# Output of a DFT surrogate

| compound | symmetry | theory | electronic DOS at the Fermi energy [per eV per atom] |
|---|---|---|---|
| monoclinic PdLa₃N | No. 10 | ML-r2SCAN+rVV10 | 0.705 |